Machine-learning estimates for known or invented materials:

When NbFeBe (space group Imma) is calculated with ML-r²SCAN, the bulk modulus B0 is 161 GPa.

We ran ML-r²SCAN+rVV10 on the (20-21) surface of BaMn2Sb2 (space group P-3m1) and found that its surface formation energy is 0.72 J/m2.

We ran ML-r²SCAN on amorphous Al2O3 covered by HfPt (remark: a learned potential made the glass) and found that its unrelaxed interfacial separation energy per unit area is 3.02 J/m2.

We ran ML-r²SCAN on a learned potential's paths on V_B migration in NiB2 (space group R-3m) (path: the easiest) and found that its migration energy ΔEm is 0.83 eV.

When La3CoTe (space group P63/m) is calculated with ML-r²SCAN+rVV10, the enthalpy of formation is -0.70 eV per atom.

We ran ML-r²SCAN on TiNb3C2P2 (space group P3m1) and found that its plasma frequency is 4.14 eV.

We ran ML-r²SCAN on the PtGe/In2AsP(001) interface and found that its γ_int is 0.63 J/m2.

When the BaHfxSn1−xO3 (x = 0.5)–LaxBi1−xLuO3 (x = 0.5) heterointerface (substrate: LaScO3(001)) is calculated with an ML model of a dielectric-dependent hybrid+SOC (remark: this method failed a lab check), the conduction-band edge of La0.5Bi0.5LuO3 above that of BaHf0.5Sn0.5O3 is -1.19 eV.